Learned estimates of DFT results for possibly hypothetical materials:

ML-r2SCAN+rVV10 run on Ta(111)/MoTe₂ monolayer junction finished: unrelaxed work of separation = 1.62 J/m²
ML-r2SCAN+rVV10 run on monolayer SnS on W(111) finished: unrelaxed work of separation = 4.13 J/m²
ML-r2SCAN+rVV10 run on HfTe₂/h-BN monolayer junction finished: unrelaxed work of separation = 0.25 J/m²
ML-r2SCAN+rVV10 run on Cu(111)/WSe₂ monolayer junction finished: unrelaxed work of separation = 0.78 J/m²